ML estimates for materials that may not exist (not simulated directly):

With ML-DFT (r2SCAN), we obtain for the a-ZrO₂–crystalline Ti₃Nb interface, with 2 O/nm² at the interface (remark: a learned potential made the glass) a W_sep (unrelaxed) of 4.54 J/m^2.
With ML-r²SCAN+rVV10, we obtain for I4/mmm MoSi2(110) on Pmmn RuB2(100) (remark: this method failed a lab check) a work per unit area to separate the interface into two free surfaces of 3.69 J/m^2.
With ML-hybrid DFT (HSE06), we obtain for Cr₄GeS₈ (#216) an estimated band gap Eg of 0.86 eV.
With ML-r²SCAN with HSE06 band edges, we obtain for ScSi on β-Ga2O3(001) (remark: this method failed a lab check) a Schottky barrier height for electrons of -0.10 eV.
With ML-r²SCAN on a learned potential's paths, we obtain for C migration by the vacancy mechanism in Ti5HfC5 (C2/m) (path: the easiest) a diffusion energy barrier of 4.16 eV.
With ML-DFT (r2SCAN), we obtain for Ca₂Np₂O₇ (#11) (remark: without LO-TO splitting) a maximum zone-center phonon frequency (no LO-TO splitting) of 715 cm-1.
Calculations on Ag₂Al₆Sn (#71) with ML-DFT (r2SCAN) yield a shear modulus G of 28.4 GPa.
Calculations on SiO₂/HfO₂ (amorphous, oxide dipole layer with Ti/Al = 75/25) with ML-DFT (r2SCAN) (remark: a learned potential made the glass; this method failed a lab check; the HfO2 is largely crystalline) yield a shift in threshold voltage of 0.006 V.
Calculations on CaPdCuGe2 (I-4m2) with ML-DFT (r2SCAN) yield a compression modulus of 92 GPa.
With ML-hybrid DFT (HSE06), we obtain for C₃H₅N₃S (#14) an estimated band gap Eg of 4.46 eV.
Calculations on Ca₉Dy₄Lu₈O₂₇ (#155) with ML-DFT (r2SCAN) yield a hole effective mass of 2.47 m_0.
With ML-r²SCAN+rVV10, we obtain for the (112̄0) facet of Ga₂Sb₂Sr (#166) a surface energy of 0.67 J/m^2.
Calculations on the (001) facet of Ca₂IrO₆Ti (#14) (from the bulk band edges) with ML-r²SCAN+U yield an ionization energy of 3.52 eV.
With ML-DFT (r2SCAN), we obtain for the a-HfO₂–crystalline PtTa interface (remark: a learned potential made the glass; this method failed a lab check) an effective work function (EWF) of 4.20 eV.
Calculations on Rb10Mn5Ga4As6S30 (P212121) with ML-r²SCAN+rVV10 (remark: without LO-TO splitting) yield a maximum zone-center phonon frequency (no LO-TO splitting) of 445 cm-1.
Calculations on the (105) facet of LaP₂Pd₂ (#139) with ML-DFT (r2SCAN) yield a work function of 3.37 eV.
With ML-HSE06 with spin–orbit coupling, we obtain for the junction between indium phosphide and In₀.₂₅Al₀.₂₅Ga₀.₅As₀.₅₆₂₅Sb₀.₄₃₇₅ (substrate: In₀.₈₇₅Al₀.₁₂₅As(001)) (remark: this method failed a lab check) a band offset CBM(In₀.₂₅Al₀.₂₅Ga₀.₅As₀.₅₆₂₅Sb₀.₄₃₇₅) − CBM(InP) of 0.20 eV.
Calculations on Y3Tc on amorphous HfO2 with ML-DFT (r2SCAN) (remark: a learned potential made the glass; this method failed a lab check) yield an effective work function (EWF) of 3.27 eV.
With ML-hybrid DFT (HSE06), we obtain for K₃MnS₇SbSi (#62) an optical dielectric constant of 4.20.
Calculations on BiCuI₆K (#5) with ML-r²SCAN+rVV10 yield a hole effective mass of 3.8 m_0.
Calculations on Bi₂Mg₅Sr (#71) with ML-r²SCAN+rVV10 yield a compression modulus of 35.4 GPa.
With ML-r²SCAN+rVV10, we obtain for zirconium disilicide (021)/LiC(101) (remark: this method failed a lab check) a work per unit area to separate the interface into two free surfaces of 0.65 J/m^2.
With ML-DFT (r2SCAN), we obtain for the a-Al₂O₃–Mn₃Sr interface (remark: a learned potential made the glass) a W_sep (unrelaxed) of 1.99 J/m^2.
With ML-r²SCAN with HSE06 band edges, we obtain for palladium at the germanium position in Ca₃GeO (#221) (optimal growth conditions for forming the defect) (remark: further charges may be stable) an E_form (EF at midgap) of 1.27 eV.